Predictions of a model fitted to DFT for possibly hypothetical materials (not simulated directly)

With ML-r²SCAN, we obtain for the (4 1 0) surface plane of BiAuTe$_2$ (Pnma) (from the bulk band edges) an ionization potential of 4.96 eV.

Calculations on the (1 0 0) surface plane of Sm$_2$MgSiO$_6$ (P2$_1$/c) (from the bulk band edges) with ML-r²SCAN (remark: 4f levels left out) yield an ionization potential of 6.61 eV.

Calculations on the (0001) surface plane of BaNi$_2$(PO$_4$)$_2$ (R-3) (from the bulk band edges) with ML-r2SCAN+U yield an ionization potential of 5.05 eV.

With ML-HSE06, we obtain for the (3 1 1) surface plane of Ni$_2$SiO$_4$ (F-43m) (from the bulk band edges) an ionization potential of 7.66 eV.

With ML-r²SCAN, we obtain for the (1 1 1) surface plane of Ca$_2$O(SO$_4$) (C2/m) (from the bulk band edges) an ionization potential of 5.24 eV.

With ML-HSE06, we obtain for the (11-20) surface plane of ordered GeTe$_{0.875}$S$_{0.125}$ (R3m) (from the bulk band edges) an ionization potential of 4.73 eV.

Calculations on a Ba2AmHfO6(112) slab (No. 123) (from the bulk band edges) with ML-r²SCAN yield an ionization potential of 4.47 eV.

With ML-r²SCAN, we obtain for the (0001) surface plane of K$_2$Li$_{12}$Te$_7$ (P-3) (from the bulk band edges) an ionization potential of 3.33 eV.

With ML-HSE06, we obtain for the (10-14) surface plane of BaZr$_4$(VO$_4$)$_6$ (R-3) (from the bulk band edges) an ionization potential of 8.81 eV.

With ML-HSE06, we obtain for the (11-20) surface plane of CdInAsS (R3m) (from the bulk band edges) an ionization potential of 5.47 eV.

Calculations on the (010) surface of C10F13O11Ba (P-1) (from the bulk band edges) with ML-r2SCAN+rVV10 yield an ionization potential of 7.66 eV.

With ML-r²SCAN, we obtain for the (0 0 1) surface plane of CuTl$_3$P$_2$Se$_2$ (P-4m2) (from the bulk band edges) an ionization potential of 4.77 eV.

With ML-HSE06, we obtain for the (0 1 -1) surface plane of Tl$_2$Se$_2$O$_7$ (P1) (from the bulk band edges) an ionization potential of 7.49 eV.

Calculations on the (0 2 1) surface plane of AgGaSSe (Cc) (from the bulk band edges) with ML-r2SCAN+rVV10 yield an ionization potential of 5.77 eV.

With ML-r2SCAN+rVV10, we obtain for the (221) surface of CaBeSi2S6 (P4/nbm) (from the bulk band edges) an ionization potential of 6.67 eV.

With ML-r2SCAN+U, we obtain for the (1 1 0) surface plane of PtCrSbO$_6$ (P4$_2$nm) (from the bulk band edges) an ionization potential of 7.19 eV.

With ML-r²SCAN, we obtain for the (3 0 1) surface plane of Hg$_2$P$_3$Cl (C2/c) (from the bulk band edges) an ionization potential of 5.82 eV.

With ML-r2SCAN+rVV10, we obtain for a NaSc3Sb2O8(0001) slab (No. 164) (from the bulk band edges) an ionization potential of 4.97 eV.

With ML-r²SCAN, we obtain for the (1 0 0) surface plane of SrCuSF (P4/nmm) (from the bulk band edges) an ionization potential of 3.46 eV.

With ML-HSE06, we obtain for the (100) surface of YSeF (P4/nmm) (from the bulk band edges) an ionization potential of 5.71 eV.

Calculations on the (01-15) surface plane of Ba$_3$SnSeS$_3$ (R3m) (from the bulk band edges) with ML-r2SCAN+rVV10 yield an ionization potential of 3.72 eV.

Calculations on the (0 1 0) surface plane of Zr$_2$O$_4$(CO$_2$) (P-1) (from the bulk band edges) with ML-HSE06 yield an ionization potential of 8.61 eV.

Calculations on the (1 0 1) surface plane of K$_2$MnCl$_4$ (I4/mmm) (from the bulk band edges) with ML-HSE06 yield an ionization potential of 6.51 eV.

Calculations on the (1 0 3) surface plane of Ba$_2$SrIn$_2$O$_6$ (I4/mmm) (from the bulk band edges) with ML-HSE06 yield an ionization potential of 3.97 eV.